{"compound": "C1 Ga2 O1", "space_group": "I4̄2d, tetragonal", "method": "ML-r²SCAN shifted to the HSE06 gap", "refractive index perpendicular to the c axis at 589 nm": 2.58}
{"compound": "Ir3 Mn1 Na3 S8", "space_group": "R3̄m, rhombohedral", "method": "ML-r²SCAN shifted to the HSE06 gap", "refractive index perpendicular to the c axis at 589 nm": 3.62}
{"compound": "Cl2 F4 I2 Pb3 Zn1", "space_group": "P4mm, tetragonal", "method": "ML-r²SCAN+rVV10 shifted to the HSE06 gap", "refractive index perpendicular to the c axis at 589 nm": 2.31}
{"compound": "As2 Na2 Th1", "space_group": "P3̄m1, trigonal", "method": "ML-r²SCAN shifted to the HSE06 gap", "refractive index perpendicular to the c axis at 589 nm": 4.16}